crystal & space group & system & functional & remark & result \\
\hline
BaO5Si2 & #64 & point defect La_Ba, in the growth that favours it most & ML-r2SCAN with HSE06 band edges & further charges may be stable & defect formation energy with E_F halfway between the VBM and CBM -0.32 eV \\
Co3Mn2Nb & #65 & - & ML-r2SCAN & - & Drude plasma energy ħΩ_p 2.68 eV \\
MgF2 & P42/mnm & Mg migration by the vacancy mechanism, charge: 2, path: the easiest & ML-r2SCAN on a learned potential's paths & - & diffusion barrier 1.13 eV \\
LiLa4Y2N9 & P-3m1 & interstitial N, in the growth that favours it most & ML-r2SCAN with HSE06 band edges & further charges may be stable & defect formation energy with E_F halfway between the VBM and CBM 1.60 eV \\
Al3Sc(111) on Sr2TiO4(001) (K2NiF4 structure) & - & - & ML-r2SCAN+rVV10 with HSE06 band edges & - & n-type Schottky barrier -0.09 eV \\
interface of In0.5Al0.5As0.375P0.625 with In0.5Al0.5As0.625P0.375 grown on GaAs(001) & - & - & ML-HSE06+SOC & this method failed a lab check & CBO (second layer relative to the first layer) 0.01 eV \\
amorphous Sb35Te65 & - & - & ML-r2SCAN+D3 & a learned potential made the glass & E_form 0.00 eV atom⁻¹ \\
Ca3Y3Al4Cu8 & P1 & - & ML-r2SCAN & - & modulus of rigidity 29.9 GPa \\
interface of β-Al1.25In0.5Ga0.25O3 with β-AlInxGa1−xO3 (x = 0.5) grown on β-Ga2O3(001) & - & - & an ML model of a dielectric-dependent hybrid+SOC & this method failed a lab check & VBO (first layer relative to the second layer) -0.16 eV \\
Ge7Mn3 & #229 & interchange of one Ge atom and one Mn atom, charge: 0 & ML-r2SCAN & - & formation energy of a close antisite pair 1.87 eV \\
(20-1)-oriented In2PdSc2 surface & #12 & - & ML-r2SCAN & - & E_surf 0.99 J/m^2 \\
Bi4MgSr2Zn & #119 & neutral point defect V_Zn, Zn-rich & ML-r2SCAN+rVV10 & - & energy of formation 0.54 eV \\
(001)-oriented LaPtSr surface & #62 & - & ML-PBEsol & - & E_surf 0.59 J/m^2 \\
(001)-oriented F4PrTl surface & #62 & - & ML-r2SCAN & - & E_surf 0.28 J/m^2 \\
Cu3Au(111)/single-layer SnS2 junction & - & - & ML-r2SCAN+rVV10 with HSE06 band edges & this method failed a lab check & n-type Schottky barrier 0.18 eV \\
HgMgTe2 & #122 & neutral point defect V_Te, Te-rich & ML-r2SCAN+rVV10 & - & energy of formation 2.19 eV \\
La5Mg2Al & I4/mcm & - & ML-r2SCAN & - & Drude plasma energy ħΩ_p 2.03 eV \\
NbO40Sn22Sr8Ta4 & #1 & - & ML-r2SCAN & - & static relative permittivity 18.6 \\
BiSiRuO6 & P312 & - & ML-r2SCAN & - & average electron effective mass 2.59 mₑ \\
(103)-oriented In4LiSr surface & #71 & - & ML-r2SCAN & - & E_surf 0.60 J/m^2 \\
film of RuO2(100) [P4_2/mnm] on MgO(100) [Fm-3m], fit 2 & - & - & ML-r2SCAN+rVV10 & this method failed a lab check & work of interfacial separation 0.90 J/m^2 \\
a-Si0.57Ti0.26Sr0.17O1.33N0.33 & - & - & ML-HSE06 & a learned potential made the glass & predicted energy gap including band tails 3.49 eV \\
interface of Ba0.5Sr0.5Hf0.25Sn0.75O3 with SrZrxHf1−xO3 (x = 0.75) grown on SrHfO3(001) & - & - & an ML model of a dielectric-dependent hybrid+SOC & this method failed a lab check & CBO (second layer relative to the first layer) 1.23 eV \\
TiV2Pd & P42/mmc & (111) surface & ML-r2SCAN & - & E_surf 2.44 J/m^2 \\